# ML estimates for known or invented materials

With ML-r2SCAN+rVV10, we obtain for the IrPdTe4 bilayer (remark: this method failed a lab check) a separation energy per unit area of 0.76 J/m^2.
With ML-r2SCAN+rVV10, we obtain for bilayer PdSe (remark: this method failed a lab check) a separation energy per unit area of 0.57 J/m^2.
With ML-r2SCAN+rVV10, we obtain for the TaOsSi4 bilayer (remark: this method failed a lab check) a separation energy per unit area of 0.42 J/m^2.
Calculations on the LiTaCl6 bilayer with ML-r2SCAN+rVV10 (remark: this method failed a lab check) yield a separation energy per unit area of 0.21 J/m^2.
With ML-r2SCAN+rVV10, we obtain for bilayer GeOCl (remark: this method failed a lab check) a separation energy per unit area of 0.21 J/m^2.
Calculations on the InTeBr bilayer with ML-r2SCAN+rVV10 (remark: this method failed a lab check) yield a separation energy per unit area of 0.20 J/m^2.
Calculations on bilayer SnBr4O12 with ML-r2SCAN+rVV10 (remark: this method failed a lab check) yield a separation energy per unit area of 0.46 J/m^2.
Calculations on bilayer SnPO3F with ML-r2SCAN+rVV10 (remark: this method failed a lab check) yield a separation energy per unit area of 0.31 J/m^2.
Calculations on the Zr5P2S4 bilayer with ML-r2SCAN+rVV10 (remark: this method failed a lab check) yield a separation energy per unit area of 0.37 J/m^2.
Calculations on bilayer MnGaI with ML-r2SCAN+rVV10 (remark: this method failed a lab check) yield a separation energy per unit area of 0.25 J/m^2.
With ML-r2SCAN+rVV10, we obtain for the GeBi2S4 bilayer (remark: this method failed a lab check) a separation energy per unit area of 0.28 J/m^2.
Calculations on the GaSiTe bilayer with ML-r2SCAN+rVV10 (remark: this method failed a lab check) yield a separation energy per unit area of 0.26 J/m^2.
With ML-r2SCAN+rVV10, we obtain for bilayer V2PdS6 (remark: this method failed a lab check) a separation energy per unit area of 0.37 J/m^2.
With ML-r2SCAN+rVV10, we obtain for the AgTe2Br bilayer (remark: this method failed a lab check) a separation energy per unit area of 0.34 J/m^2.
With ML-r2SCAN+rVV10, we obtain for the NiPTe3 bilayer (remark: this method failed a lab check) a separation energy per unit area of 0.32 J/m^2.
Calculations on bilayer AlS with ML-r2SCAN+rVV10 (remark: this method failed a lab check) yield a separation energy per unit area of 0.23 J/m^2.